# Neural-network predictions for real and hypothetical materials (not calculations)

ML-r²SCAN, from the Fermi surface run on tetragonal Ca₆Y₆Al₄ZnCu₉ in P4/nmm finished: average Drude plasma frequency = 2.84 eV
ML-r²SCAN run on tetragonal Zr₆MoAu in I4/mmm finished: plasma frequency = 3.52 eV
ML-r²SCAN run on tetragonal CeCu₂Ge₂ in I4/mmm finished: plasma frequency = 3.28 eV
ML-r²SCAN run on BaNiSn2 in P21/m finished: plasma frequency = 3.61 eV
ML-r²SCAN run on BaYCuSi3 in Fmmm finished: plasma frequency = 2.88 eV
ML-r²SCAN run on HfBi6MoPd32 in Fmmm finished: plasma frequency = 2.70 eV
ML-r²SCAN run on trigonal MnCr₇Sb₂Sr₂ in P3m1 finished: plasma frequency = 1.97 eV
ML-r²SCAN run on trigonal Zn₆FeNi₄GeIr₄ in P3m1 finished: plasma frequency = 3.74 eV
ML-r²SCAN run on orthorhombic Mg₃CuSn in Pmma finished: plasma frequency = 6.04 eV
ML-r²SCAN run on orthorhombic Ti₄Ni₉As₆PtS₁₄ in Cmmm finished: plasma frequency = 1.61 eV
ML-r²SCAN run on monoclinic LaCoNiP₂ in C2/c finished: plasma frequency = 3.12 eV
ML-r²SCAN run on orthorhombic Mn₃B₁₆Mo₁₂W in Amm2 finished: plasma frequency = 3.30 eV
ML-r²SCAN run on Fe2IrCu in Cmmm finished: plasma frequency = 5.33 eV
ML-r²SCAN run on tetragonal Ni₂BiAl₈ in P4/mmm finished: plasma frequency = 5.50 eV
ML-r²SCAN run on orthorhombic Pd₅Pt₂Sr in Immm finished: plasma frequency = 4.10 eV
ML-r²SCAN run on tetragonal Zr₂V₂Rh in I4/mmm finished: plasma frequency = 3.09 eV
ML-r²SCAN run on orthorhombic Ca₇MnSi₄Sb₂ in Cmce finished: plasma frequency = 1.16 eV
ML-r²SCAN run on tetragonal Rh₅Zn₂SiB₂ in P4/mbm finished: plasma frequency = 3.51 eV
ML-r²SCAN run on hexagonal Sr₂Re₉B₆ in P6/mmm finished: plasma frequency = 3.32 eV
ML-r²SCAN run on La6CdRu2 in C2/m finished: plasma frequency = 2.55 eV
ML-r²SCAN+rVV10 run on monoclinic ScSbP₂ in Pm finished: plasma frequency = 1.25 eV
ML-r²SCAN run on VRhPd in I4mm finished: plasma frequency = 4.15 eV
ML-r²SCAN run on hexagonal Sc₁₀In₃Te₃ in P6̄2m finished: plasma frequency = 1.66 eV
ML-r²SCAN run on GaAg2Sn3Ge in Pm finished: plasma frequency = 6.01 eV